{"formula": "monoclinic MoTiIn2O8", "sg": "P2", "case": "(21-1)-oriented surface", "xc": "ML-DFT-r2SCAN", "VBM depth below vacuum [eV]": 7.4}
{"formula": "YCrO3", "sg": "Pnma", "case": "(121) surface", "xc": "ML-DFT-r2SCAN", "VBM depth below vacuum [eV]": 5.1}
{"formula": "tetragonal Ga2InAg3Se6", "sg": "I-4", "case": "(100)-oriented surface", "xc": "ML-r2SCAN+rVV10", "VBM depth below vacuum [eV]": 5.8}
{"formula": "triclinic HgTlHS2", "sg": "P1", "case": "(01-2)-oriented surface", "xc": "ML-r2SCAN+rVV10", "VBM depth below vacuum [eV]": 5.4}
{"formula": "hexagonal LuK3Ge2O7", "sg": "P63/mmc", "case": "(10-11)-oriented surface", "xc": "ML-DFT-r2SCAN", "VBM depth below vacuum [eV]": 4.1}
{"formula": "trigonal Hf5Sr24SO36", "sg": "P-3", "case": "(2-10)-oriented surface", "xc": "ML-DFT-r2SCAN", "VBM depth below vacuum [eV]": 3.4}
{"formula": "Sc2Ge2S5", "sg": "P-3m1", "case": "(0001) surface", "xc": "ML-r2SCAN+rVV10", "VBM depth below vacuum [eV]": 6.2}
{"formula": "triclinic HgSn2ZnSe3S3", "sg": "P-1", "case": "(101)-oriented surface", "xc": "ML-r2SCAN+rVV10", "VBM depth below vacuum [eV]": 6.1}
{"formula": "rhombohedral Tl3LaB4O12", "sg": "R32", "case": "(0001)-oriented surface", "xc": "ML-r2SCAN+rVV10", "VBM depth below vacuum [eV]": 6.5}
{"formula": "monoclinic NbFeBa4O8", "sg": "P21/c", "case": "(10-2)-oriented surface", "xc": "ML-r2SCAN+U", "VBM depth below vacuum [eV]": 3.3}
{"formula": "Cu4O4Bi", "sg": "P-1", "case": "(001) surface", "xc": "ML-r2SCAN+U+rVV10", "VBM depth below vacuum [eV]": 4.6}
{"formula": "orthorhombic ordered Ba0.25Sr0.75S", "sg": "Cmmm", "case": "(101)-oriented surface", "xc": "ML-r2SCAN+D4", "VBM depth below vacuum [eV]": 4.6}
{"formula": "monoclinic FeK6Sb5S12", "sg": "C2", "case": "(110)-oriented surface", "xc": "ML-r2SCAN+rVV10", "VBM depth below vacuum [eV]": 4.5}
{"formula": "LiCuSnS3", "sg": "Cc", "case": "(100) surface", "xc": "ML-DFT-r2SCAN", "VBM depth below vacuum [eV]": 4.9}
{"formula": "monoclinic MgSnO4H2", "sg": "P21/c", "case": "(010)-oriented surface", "xc": "ML-r2SCAN+rVV10", "VBM depth below vacuum [eV]": 6.2}
{"formula": "orthorhombic SnAg2BaS4", "sg": "C2221", "case": "(011)-oriented surface", "xc": "ML-r2SCAN+rVV10", "VBM depth below vacuum [eV]": 5.1}